Neural-network predictions.

[ML-r²SCAN with HSE06 band edges] triclinic Na2GeSi2O7 (space group P-1), Ge_Na defect (remark: further charges may be stable): E(0/1+) - E_VBM = 4.35 eV
[ML-r²SCAN+rVV10 with HSE06 band edges] AgMg2InTe4 (space group I-42m), Sr on Ag's site (remark: further charges may be stable): E(0/1+) - E_VBM = 2.01 eV
[ML-r²SCAN with HSE06 band edges] KBeAs (space group P-6m2), Po on As's site (remark: further charges may be stable): E(0/1+) - E_VBM = 1.57 eV
[ML-HSE06] hexagonal potassium disulfide (space group P-62m), Ga_S defect (remark: further charges may be stable): E(0/1+) - E_VBM = 1.17 eV